Estimates for ideal, clean interfaces

* orthorhombic ScSi(111) on a tetragonal CoPt(001) substrate: ML-r²SCAN+rVV10 work of separation 4.38 J/m²
* hexagonal Hf5Al3N(10-11) on a cubic CoSi2(111) substrate: ML-r²SCAN+rVV10 work of separation 3.15 J/m²
* tetragonal Ba2ZnN2(001) on a cubic AgBr(111) substrate: ML-r²SCAN+rVV10 work of separation 0.95 J/m²
* film of Zn(0001) on ScN(001): ML-r²SCAN+rVV10 (remark: this method failed its lab check) work of separation 1.1 J/m²
* Ni(001) on Ni2B(112) (CuAl2 structure): ML-r²SCAN+rVV10 (remark: this method has passed no lab check, and failed one on pairs that react) work of separation 4.43 J/m²
* orthorhombic Ti9Se2(010) on a rhombohedral B(01-12) substrate: ML-r²SCAN+rVV10 (remark: this method failed a lab check: work of separation) work of separation 3.24 J/m²
* hexagonal YB2(10-11) on a Mn5Si3-type Ti5Si3(10-10) substrate: ML-r²SCAN+rVV10 work of separation 3.35 J/m²
* Pm-3m NiAl(110) on C2/c Li3TaO4(001): ML-r²SCAN+rVV10 (remark: this method failed a lab check: work of separation) work of separation 1.03 J/m²
* Fm-3m Ir2P(100) on Pm-3m FeCo(110): ML-r²SCAN+rVV10 work of separation 5.07 J/m²
* orthorhombic BaAg2(011) on a tetragonal MoO2(101) substrate: ML-r²SCAN+rVV10 work of separation 1.55 J/m²
* tetragonal Bi2O2Te(101) on a trigonal Pr2O3(0001) substrate: ML-r²SCAN+rVV10 work of separation 0.65 J/m²
* orthorhombic FeAl6(100) on a bct In(001) substrate: ML-r²SCAN+rVV10 work of separation 1.29 J/m²
* face-centered cubic Pt(110) on a proustite Ag3AsS3(11-20) substrate: ML-r²SCAN+rVV10 (remark: this method failed a lab check: work of separation) work of separation 2.14 J/m²
* full-Heusler Co2FeGa(111) on a cubic YZn(110) substrate: ML-r²SCAN+rVV10 work of separation 3.79 J/m²
* La(001) on ZrC(001) (rock salt structure): ML-r²SCAN+rVV10 (remark: this method has passed no lab check, and failed one on pairs that react) work of separation 1.98 J/m²
* film of CoAl(110) on YSi(111): ML-r²SCAN+rVV10 (remark: this method has passed no lab check, and failed one on pairs that react) work of separation 2.72 J/m²
* tetragonal PbTiO3(100) on an orthorhombic Au2O3(110) substrate: ML-r²SCAN+rVV10 work of separation 2.1 J/m²
* polar orthorhombic ZrO2(100) on a tetragonal CaMoO4(001) substrate: ML-r²SCAN+rVV10 work of separation 2.22 J/m²
* monoclinic MgWO4(110) on an anti-K2NiF4-type Ca4Bi2O(001) substrate: ML-r²SCAN+rVV10 work of separation 0.61 J/m²
* cubic TiRu(110) on a hexagonal Ru(0001) substrate: ML-r²SCAN+rVV10 work of separation 5.15 J/m²
* P63/mmc CuAlO2(10-10) on P4/nmm AgLaOS(001): ML-r²SCAN+rVV10 work of separation 0.71 J/m²
* γ-Ni(100) on a cubic K2PdCl6(100) substrate: ML-r²SCAN+rVV10 (remark: this method failed a lab check: work of separation) work of separation 0.7 J/m²
* film of Ce(111) on YPO4(100): ML-r²SCAN+rVV10 (remark: this method failed a lab check: a work of adhesion's change between two substrates) work of separation 1.27 J/m²
* P63mc PbI2(0001) [4H polytype] on P4/nmm LaCuOSe(100): ML-r²SCAN+rVV10 work of separation 0.29 J/m²